Surrogate-model predictions

Formula; Theory; Remark; Work of separation [J/m²]
Pm-3m TbZn(110)/Pm-3m LaMg(110) stack; ML-estimated r²SCAN+rVV10; -; 1.9
Fm-3m NaCl(110) on R-3 CaSnO3(10-14); ML-estimated r²SCAN+rVV10; -; 0.8
Cmcm Hf3AlN(010) on Fm-3m SnTe(110); ML-estimated r²SCAN+rVV10; this method failed a lab check: work of separation; 2.7
Pm-3m TmAu(110)/P21/m V2O5(001) stack; ML-estimated r²SCAN+rVV10; this method failed a lab check: work of separation; 2.9
P63/mmc Mo2GaC(0001) on Pm-3m Cu3Au(110); ML-estimated r²SCAN+rVV10; -; 4
R-3m PtCoO2(01-12)/I4/mmm WSi2(001) stack; ML-estimated r²SCAN+rVV10; -; 3
Im-3m W(100)/Pm-3m Fe4N(111) stack; ML-estimated r²SCAN+rVV10; -; 5.3
P63/mmc Ti(10-11) on I-42d CuBS2(110); ML-estimated r²SCAN+rVV10; this method failed a lab check: work of separation; 3.2
P6222 TaGe2(0001) on P63/mmc WS2(0001); ML-estimated r²SCAN+rVV10; this method failed a lab check: work of separation; 0.6
Im-3m Nb(111)/R-3m RbTbS2(10-14) stack; ML-estimated r²SCAN+rVV10; this method failed a lab check: work of separation; 1.7
Pm-3m MgAu(100) on Pbcn AlTaO4(010); ML-estimated r²SCAN+rVV10; this method failed a lab check: work of separation; 1.7
I4/mcm W5Si3(101)/R-3m Ti5Al2C3(0001) stack; ML-estimated r²SCAN+rVV10; -; 4.6
C2/m Ni3Sn4(100)/Pmmn Cu3Al(001) stack; ML-estimated r²SCAN+rVV10; -; 2.8
P63/mmc NbSe2(0001) on I-42d AgInSe2(101); ML-estimated r²SCAN+rVV10; this method failed a lab check: work of separation; 0.3
R3c BiFeO3(11-20)/Pnma NdRhO3(100) stack; ML-estimated r²SCAN+rVV10; -; 3
P63/mmc Dy(0001)/P63/mmc Os(0001) stack; ML-estimated r²SCAN+rVV10; -; 4.2
Pmn21 Ag3PSe4(010) on F-43m ZnSe(111)A; ML-estimated r²SCAN+rVV10; -; 0.5
R-3m YOF(01-12)/Fd-3m Si(111) stack; ML-estimated r²SCAN+rVV10; -; 1.6
P42/mnm IrO2(100) on Fm-3m Co2MnGa(111); ML-estimated r²SCAN+rVV10; -; 4.2
R-3 MgPdF6(01-12)/Pnna SnWO4(010) stack; ML-estimated r²SCAN+rVV10; -; 1.7
P4/nmm TaMoN(001) on Pm-3n Cr3Si(110); ML-estimated r²SCAN+rVV10; -; 3.3
C2/c SrSiO3(10-1) on P-62m CaAgAs(10-10); ML-estimated r²SCAN+rVV10; -; 0.9
Fm-3m Co2MnSn(111)/R-3m Ti5Al2C3(0001) stack; ML-estimated r²SCAN+rVV10; -; 4.9
I-42d CdSiAs2(110)/P4/nmm LaOBr(001) stack; ML-estimated r²SCAN+rVV10; -; 0.2
YPO4(100) (zircon structure)/Pt(111) interface; ML-estimated r²SCAN+rVV10; this method failed a lab check: a work of adhesion's change between two substrates; 0.8
Ta2B(101) (CuAl2 structure)/Tl(0001) interface; ML-estimated r²SCAN+rVV10; this method has passed no lab check, and failed one on pairs that react; 2.1
Fm-3m RbCl(110)/Fm-3m SrO(100) stack; ML-estimated r²SCAN+rVV10; -; 0.3
Im-3m Ta(111)/R-3m KTbS2(0001) stack; ML-estimated r²SCAN+rVV10; this method failed a lab check: work of separation; 0.4
P63/mmc Tl(10-11)/Pnnm OsSb2(101) stack; ML-estimated r²SCAN+rVV10; this method failed a lab check: work of separation; 1.4
Ce(001) on V-ended SrVO3(001) (cubic perovskite structure); ML-estimated r²SCAN+rVV10; this method has passed no lab check, and failed one on pairs that react; 3.1
P63/mmc NiSb(0001) on P6/mmm YCo5(0001); ML-estimated r²SCAN+rVV10; -; 3.8
P21/c Pt5Se4(001)/Fd-3m LaRu2(110) stack; ML-estimated r²SCAN+rVV10; -; 2.8